{"formula": "amorphous Hf0.6Si0.4O1.22N0.52 on Ge", "xc": "ML-r2SCAN with hybrid band edges", "remark": "a learned potential made the glass; this method failed a lab check", "electron barrier height [eV]": 2.50}